ML estimates for materials that may not exist (not calculations).

Formula, Symmetry, Method, Electron-phonon resistivity at 300 K [micro-ohm cm]
In3Sc2Ca, "P4/mmm, no. 123", ML-DFT-r2SCAN, 29.3